Estimated by a model fitted to DFT

Compound  Symmetry  System  Functional  Binding energy of the pair in charge state -1 [eV]
monoclinic HfO2  P21/c  Y_Hf-Li_i complex  surrogate HSE06  0.17